Machine-learning estimates for real and hypothetical materials (not simulated directly).

[ML-r²SCAN with HSE06's shift] non-crystalline Na56Nb44 (remark: a learned potential made the glass; this method failed a lab check): predicted Tauc-plot optical bandgap = 2.1 eV
[ML-r²SCAN+U] hexagonal CsPuO2(CO3) (P63/mmc, #194): enthalpy of formation = -2.5 eV atom⁻¹
[ML-r²SCAN on a learned potential's paths] rhombohedral zinc zirconate (R3c, #161), zinc vacancy (V_Zn) diffusion, ion charge: 2, path: the easiest: migration energy = 1.8 eV
[ML-r²SCAN+rVV10] BaLa2MgTe9Pb3Au (P4/nmm): predicted VBM–CBM gap = 0.0 eV
[ML-hybrid DFT (HSE06)] cubic ordered CdTe0.75Se0.25 (P-43m, #215), Sr_Cd defect (remark: further charges may be stable): (+1/0) thermodynamic transition level above the valence band edge = 0.0 eV
[ML-r²SCAN with HSE06's shift] La2O3-Al2O3 glass (41 mol% Al2O3, balance La2O3) (remark: a learned potential made the glass; this method failed a lab check): predicted Tauc-plot optical bandgap = 5.5 eV
[ML-DFT (r2SCAN)] orthorhombic Zr11Pt4Ge9 (Cmmm, #65): predicted VBM–CBM gap = 0.0 eV
[ML-hybrid DFT (HSE06)] Cs2AuIBr3Cl3 (Pccm): predicted VBM–CBM gap = 2.2 eV
[an ML model of a dielectric-dependent hybrid with spin–orbit coupling] junction between Ba0.5Pb0.5Sn0.75Ti0.25O3 and SrHf0.5Ge0.5O3 grown on BaSnO3(001) (remark: this method failed a lab check): conduction band lineup (SrHf0.5Ge0.5O3 measured from Ba0.5Pb0.5Sn0.75Ti0.25O3) = 2.1 eV
[ML-r²SCAN, quasi-harmonic to first order] monoclinic GaRuO4 (P21/c, #14): mean linear thermal expansion coefficient at 300 K from r2SCAN = 5 ppm/K
[ML-DFT (r2SCAN)] monoclinic BiZr31O64 (Cm, #8), temp. 300 K: lattice thermal conductivity κ_pure of isotopically pure material = 4 W/(m·K)
[ML-r²SCAN+rVV10] cubic KF(100)/orthorhombic Cu3Al(001) stack (remark: this method failed a lab check): W_sep = 0.6 J/m2